# Machine-learning estimates (not simulated directly)

ML-r2SCAN with HSE06 band edges run on FeGa3 (P42/mnm), Al atom occupying a Ga lattice site (Al_Ga) (remark: further charges may be stable) finished: E(0/+1) - E_VBM = 0.38 eV
ML-r²SCAN run on Ti8C3Sb2N3 (P-3m1) finished: predicted band gap = 0.00 eV
ML-r²SCAN run on Ca3ScP3 (Cmce) finished: effective mass of a hole (m*_h) = 1.04 mₑ
ML-HSE run on CuZn3O(VO4)2 (C2/m) finished: high-frequency dielectric constant ε_∞ = 4.03
ML-r2SCAN+rVV10 with HSE06 band edges run on CdZnTe2(100) (P-4m2) [zincblende (110)]/ZnO(11-20) (P63mc) stack finished: valence band offset E_v(CdZnTe2) − E_v(ZnO) = 1.78 eV
ML-r2SCAN on a learned potential's paths run on Cu2SiS3 (Cc), Cu migration by the interstitial mechanism, charge: 1, path: the easiest finished: migration barrier = 0.13 eV
ML-r2SCAN+rVV10 run on Na3InSe2Cl2 (P-4m2), (114) surface finished: γ_surf = 0.41 J m-2
ML-PBE0 run on SrTm2O4 (Cmcm) finished: static relative permittivity = 17.3
an ML model of the study of a defect (r2SCAN+rVV10, against HSE06's band edges) run on CuInTe2 (I-42d), H interstitial defect (H_i) (remark: further charges may be stable) finished: defect formation enthalpy at mid-gap E_F under the growth conditions most favourable to the defect = 1.94 eV
ML-r²SCAN run on Ta6W5Mo (Immm) finished: plasma frequency = 7.04 eV
ML-r2SCAN+rVV10 run on Ba3AsP (P21/c) finished: predicted band gap = 0.96 eV
ML-r2SCAN+rVV10 run on CsHoZnSe3 (Cmcm) finished: effective mass of a hole (m*_h) = 0.66 mₑ
ML-HSE run on K4Mg3ZnAs4 (C2/m) finished: predicted band gap = 1.77 eV
ML-r2SCAN+rVV10 run on Pm-3m YPt3(110) on P42/mnm Bi2MgO6(100) (remark: this method failed a lab check) finished: separation work = 3.64 J m-2
ML-HSE06 + SOC run on In0.875Ga0.125As0.625P0.375/AlSb0.4375As0.5625 heterostructure, strained to InP (110) (remark: this method failed a lab check) finished: valence band offset E_v(In0.875Ga0.125As0.625P0.375) − E_v(AlAs0.5625Sb0.4375) = 0.00 eV
ML-r²SCAN run on La-doped Ti at 600 K finished: free energy of solute segregation to grain boundaries = -0.44 eV
ML-HSE run on GaAsO4 (C2221) finished: high-frequency dielectric constant ε_∞ = 2.61
ML-r²SCAN run on La3Si2O8Cl (Pnma), (100) face, from the bulk band edges finished: E_vac − E_VBM = 6.59 eV
ML-r²SCAN run on WAl6O12 (R-3), temperature: 300 finished: r2SCAN-BTE orientationally averaged lattice thermal conductivity at 300 K in the isotopically pure limit = 10.9 W/mK
ML-r2SCAN with hybrid band edges run on a-Al0.8Ta0.2O1.7/4H-SiC interface (remark: a learned potential made the glass; this method failed a lab check) finished: conduction band discontinuity (Al0.8Ta0.2O1.7 relative to 4H-SiC) = 0.92 eV
ML-r2SCAN+rVV10 run on TeZnSe2 (R3m), (11-20) face finished: E_vac − E_VBM = 5.21 eV
an ML model of a learned potential run on a-Ge26Sb8S66 (at.%) finished: mass density ρ_m = 2.74 g cm⁻³
ML-r²SCAN run on a-SiO2 covered by VCu (remark: a learned potential made the glass; this method failed a lab check) finished: effective work function (EWF) = 4.04 eV
ML-r2SCAN+rVV10 with HSE06 band edges run on BiIn2GaS6 (P21/m), vanadium atom occupying a Bi lattice site (remark: further charges may be stable) finished: E(0/+1) - E_VBM = 0.76 eV